melt-quenched amorphous Te$_{48}$Se$_{23}$W$_{19}$Ag$_{10}$ was studied in ML-r²SCAN+rVV10 (remark: a learned potential made the glass), where its formation energy equals -0.10 eV/atom.

Within ML-r²SCAN+rVV10, amorphous Pb37Hf36Zr22Mo5 oxide (remark: a learned potential made the glass) is found to have a formation energy of -2.90 eV/atom.